# Output of a DFT surrogate for known or invented materials (not calculations)

- KMgBr3 in No. 57: ML-DFT (r2SCAN) universal elastic anisotropy (AU) 0.3